ML-r2SCAN gives the (112) face of LaGaO3 (lanthanum gallate) in Pnma, No. 62 a VBM depth below vacuum of 6.40 eV.
ML-r2SCAN+rVV10 predicts that the (110) surface of Y2PtGa in P4/mmm has a surface energy of 1.27 J/m^2.